Surrogate-model predictions for real and hypothetical materials (not first-principles results).

SnSe(010) (Cmcm)/CaZn<sub>2</sub>As<sub>2</sub>(10-11) (P-3m1) interface / ML-r²SCAN+rVV10 with HSE06 band edges / valence offset (film less substrate): -0.53 eV
C12H12FNS3 (space group P-1) / ML-r²SCAN+rVV10 / predicted band gap: 2.24 eV
Ba<sub>2</sub>CoC<sub>6</sub> (space group R-3m) / ML-hybrid DFT (HSE06) (remark: without LO-TO splitting) / highest zone-center phonon: 1900 cm⁻¹
Na<sub>2</sub>CuGaF<sub>7</sub> (space group I4<sub>1</sub>md) / ML-r²SCAN+U / electron effective mass: 12.8 electron masses
Ba<sub>3</sub>ZnSb<sub>2</sub>O<sub>9</sub> (space group P-1), (2-10)-oriented surface / ML-DFT (r2SCAN) / ionization energy: 5.36 eV
Ge<sub>22.1</sub>Sc<sub>16</sub>O<sub>49.6</sub>N<sub>12.4</sub> glass / ML-DFT (r2SCAN) (remark: a learned potential made the glass) / formation energy: -2.33 eV/atom
ZrRhIn (space group F-43m) / ML-DFT (r2SCAN) / plasma energy in r2SCAN: 3.65 eV
ZrSi<sub>2</sub>N<sub>4</sub> (space group P3<sub>1</sub>), (10-10)-oriented surface / ML-RPBE / adsorption energy of N by RPBE: 0.83 eV
Sc<sub>3</sub>In on GaAs(001) / ML-r²SCAN with HSE06 band edges (remark: this method failed a lab check) / electron barrier: 0.27 eV
SiO<sub>2</sub>/HfO<sub>2</sub> (amorphous, oxide dipole layer with V/Ba = 75/25) / ML-DFT (r2SCAN) (remark: a learned potential made the glass; this method failed a lab check; the HfO2 is largely crystalline) / threshold shift: -0.594 V
La<sub>28.1</sub>Si<sub>9.9</sub>O<sub>62</sub> glass / ML-r²SCAN+rVV10 (remark: a learned potential made the glass) / Young's modulus: 78 GPa
Ti<sub>7</sub>Hf<sub>3</sub>O<sub>20</sub> (space group P1), (211)-oriented surface / ML-DFT (r2SCAN) / surface energy: 1.13 J/m²
CoAl(110) on Nb2O5(100) (B-type pentoxide structure) / ML-r²SCAN+rVV10 with HSE06 band edges / electron barrier: 0.49 eV
non-crystalline zirconium-platinum-copper-boron (60 at.% Zr, 18 at.% Pt, 11 at.% Cu and 11 at.% B) / ML-DFT (r2SCAN) (remark: a learned potential made the glass; the modulus is about 15% above a fully relaxed glass's) / Young's modulus: 88 GPa
Cs3KZn2Cl8 (space group P-3m1) / ML-r²SCAN+rVV10 / formation energy: -2.00 eV per atom
SbAu3Se6 (space group P21/m) / ML-r²SCAN+rVV10 (remark: without LO-TO splitting) / highest zone-center phonon: 236 cm⁻¹
amorphous As7Ge7Si86 / ML-r²SCAN with HSE06's shift (remark: a learned potential made the glass; this method failed a lab check) / predicted Tauc gap: 1.34 eV
Hf<sub>2</sub>Ga on BP(001) / ML-r²SCAN with HSE06 band edges (remark: this method failed a lab check) / electron barrier: 0.90 eV
Ca4Co2FeN5 (space group C2/m) / ML-DFT (r2SCAN) / bulk modulus: 95 GPa
orthorhombic perovskite SrHfO<sub>3</sub> (space group Pnma), V<sub>O</sub>[0], O-rich conditions / ML-DFT (r2SCAN) / formation energy: 7.20 eV
InSb<sub>2</sub>Te<sub>4</sub>Au (space group R-3m) / ML-r²SCAN+rVV10 / formation energy: -0.11 eV per atom
Ti<sub>7</sub>Au<sub>2</sub>CN<sub>5</sub> (space group Pmc2<sub>1</sub>) / ML-DFT (r2SCAN) / formation energy: -1.46 eV per atom
LiAlGe2N4 (space group Pc) / ML-r²SCAN+rVV10 / predicted band gap: 3.69 eV
amorphous Si44Sr37Al19 oxynitride with 14% N / ML-r²SCAN+rVV10 (remark: a learned potential made the glass) / formation energy: -2.93 eV/atom